formula	space group	functional	bulk modulus [GPa]
Ga3AsS3	Pmn2_1	ML-r2SCAN+rVV10	44.8
Hf3Mn	Immm	ML-DFT (r2SCAN)	125
Ca15NiCo8Nb8O48	P1	ML-r2SCAN+U	182
beryllium diphosphide	P-3m1	ML-r2SCAN+rVV10	90
C4H8AsOPS2	P-1	ML-r2SCAN+rVV10	12.3
Na3Bi2InS6	C2/m	ML-DFT (r2SCAN)	47.4
Zn6Te2Se3S	P-1	ML-DFT (r2SCAN)	58
La8As4PS3	R-3m	ML-r2SCAN+rVV10	79